At the ML-r2SCAN shifted to the HSE06 gap level, KMgPO$_{4}$ [Pna2$_{1}$, #33] shows a refractive index at 589 nm (along c) of 1.51.